Rough figures, taken from calculations and perturbed at random

At the approximate HSE06 level, substitutional Au on the Si site in the first coordination shell of the B_Si substitutional defect in diamond cubic Si (Fd-3m) shows a pair binding energy at total charge -2 of -0.91 eV. At the approximate HSE06 level, P on N's site next to a vacancy of N in wurtzite GaN (P63mc) shows a Fermi-level-dependent binding energy at the conduction band's bottom of 1.19 eV. According to approximate HSE06, a Mg_Si substitution beside substitutional fluorine on the oxygen sublattice in alpha-quartz SiO2 (P3221) has a binding energy of the pair in charge state -1 of 4.42 eV. According to approximate HSE06, a single Nb atom replacing Zr with the O vacancy as its nearest neighbour in monoclinic ZrO2 (P21/c) has a complex binding energy, Nb_Zr(-1) + v_O(-1) + e⁻ → Nb_Zr–v_O(-3) of 0.56 eV. At the approximate HSE06 level, a complex of beryllium at a silicon site and germanium in place of one silicon atom in 4H-SiC shows a binding energy (positive if they attract) (Be_Si(0) + Ge_Si(0) → Be_Si–Ge_Si(0)) of 0.19 eV. According to approximate HSE06, Zr in place of one Hf atom paired with an O atom at an interstitial site in o-HfO2 (Pca21) has a binding energy with the Fermi level at the conduction band's bottom of -0.59 eV.